Within ML-r2SCAN+rVV10 with HSE06 band edges, rubidium iodide (100) (Fm-3m)/YNiSb(110) (F-43m) is found to have a valence band offset (RbI relative to YNiSb) of -3.87 eV.
Y3Pt4Zn4 [Immm] was studied in ML-r2SCAN, where its plasma energy ħω_p equals 4.05 eV.